Rough figures, taken from calculations and perturbed at random

Compound  Case  Theory  Remark  Result
bixbyite In2O3  In vacancy next to a missing O atom  approximate HSE06  the host may rearrange around v_In–v_O(+2)  binding energy evaluated at mid-gap 1.21 eV
diamond cubic Si  nearest-neighbour configuration of Ge occupying one Si site and the As-on-Si substitution  approximate HSE06  -  binding energy associated with As_Si(+1) + Ge_Si(0) → As_Si–Ge_Si(+1) 0.11 eV